Hf3Ru on amorphous ZrO2 with 4.5 O/nm² between them / ML-r2SCAN (remark: a learned potential made the glass) / ideal work of separation with unrelaxed surfaces: 4.11 J m-2